Within ML-HSE06 + SOC, the GaSb₀.₈₁₂₅As₀.₁₈₇₅/In₀.₈₁₂₅Ga₀.₁₈₇₅As₀.₄₃₇₅Sb₀.₅₆₂₅ heterojunction on InAs(001) (remark: this method failed a lab check) is found to have a VBM of the first layer relative to the second layer of 0.03 eV. the InP₀.₅As₀.₅/Zn₀.₁₈₇₅Cd₀.₈₁₂₅Se₀.₅₆₂₅Te₀.₄₃₇₅ heterojunction on InP₀.₅₆₂₅Sb₀.₄₃₇₅(110) was studied in ML-HSE06 + SOC (remark: this method failed a lab check), where its VBM of the first layer relative to the second layer equals 0.28 eV. the Cd₀.₁₂₅Mg₀.₈₇₅S₀.₉₃₇₅Se₀.₀₆₂₅/Ge₀.₄₀₆₂₅Si₀.₅₉₃₇₅ heterojunction on Si₀.₇₅Ge₀.₂₅(001) was studied in ML-HSE06 + SOC (remark: this method failed a lab check), where its VBM of the first layer relative to the second layer equals -2.11 eV. the Si₀.₄₃₇₅Ge₀.₄₃₇₅Sn₀.₁₂₅/Si₀.₆₂₅Ge₀.₃₄₃₇₅Sn₀.₀₃₁₂₅ heterojunction on Si₀.₀₉₃₇₅Ge₀.₉₀₆₂₅(001) was studied in ML-HSE06 + SOC (remark: this method failed a lab check), where its VBM of the first layer relative to the second layer equals 0.21 eV.